Values estimated by a neural network for materials that may not exist (not calculations)

With ML-r2SCAN, we obtain for K(TeO3)F in P21/m, #11 a VB1–VB2 splitting of 0.005 eV.